These calculated values have been blurred a little, so none is exact.

Turning to a vacancy of N next to a vacancy of Si in beta-Si3N4 (P63/m), the approximate DFT (r2SCAN) (+/0) thermodynamic transition level above the valence band edge amounts to about 0.5 eV.
Note on Ca₄Sb₂O(001)/AlGa₃N₄(010) [wurtzite (11-20)]: conduction band lineup (Ca₄Sb₂O measured from AlGa₃N₄) with approximate r2SCAN+rVV10 with HSE06 band edges is about 0.0 eV.
As for Si₀.₅Ge₀.₅ on (001) Si with P substitution for either Ge or Si at the interface (1.69×10¹⁴ per cm²) (remark: the alloy is an ordered stand-in), the solute partitioning energy from silicon into Si₀.₅Ge₀.₅ with approximate DFT (r2SCAN) comes out at about 0.13 eV.
Based on approximate DFT (r2SCAN), the binding energy E_b for (Be_{Al}–v_{Al})[3−] formed from Be_{Al}[−] + v_{Al}[2−] (positive if bound) for the beryllium–vacancy complex (Be_{Al}–v_{Al}) in AlAs (aluminum arsenide) (remark: Be_Al–v_Al can rearrange into a lower defect; v_Al can rearrange into a lower defect) is estimated at -0.67 eV.
Turning to the Pd₅B₂/6H-SiC(0001) metal-semiconductor junction (remark: this method failed its lab check), the approximate r2SCAN with HSE06 band edges barrier height Φ_Bn amounts to 1.32 eV.
With the approximate HSE06 + SOC functional, the change in electron barrier height (ΔΦ_B,n) for the In dopant occupying Si site 3 in plane 1 of an amorphous Ti₀.₅₀Si₀.₅₀ contact to Si (4 Ti and 3 Si nearest neighbors, sample 3) works out to 0.17 eV.
For the MoP/AlGaN₂(0001̄) metal-semiconductor junction (remark: this method failed its lab check), the barrier height Φ_Bp at the approximate r2SCAN with HSE06 band edges level of theory is 5.0 eV.
We report the approximate DFT (r2SCAN) ΔE_seg (AlN bulk → interface) for interstitial H at the AlN/GaN(0001) interface (2.85×10¹⁴ per cm²) as -0.05 eV.
Going by approximate DFT (r2SCAN), the solute segregation energy ΔE_seg referenced to a bulk-like site in Si for interstitial oxygen at the interface of Si₀.₅Ge₀.₅ grown on (001)-oriented silicon (0.84×10¹⁴ per cm²) (remark: the alloy is an ordered stand-in) should be about -0.12 eV.
With approximate hybrid DFT (HSE06), the binding energy E_b for neutral defects (positive if bound) for the arsenic–arsenic complex (As_{Si}–As_{Si}) in zinc-blende Si₀.₅Ge₀.₅ (an ordered alloy) (remark: As_Si–As_Si can rearrange into a lower defect) is about -0.3 eV.
Checked the approximate hybrid DFT (HSE06) (2+/+) thermodynamic transition level above the valence band edge for the calcium–vacancy complex (Ca_{Al}–v_{O}) in sapphire (alumina) and got about 0.42 eV.
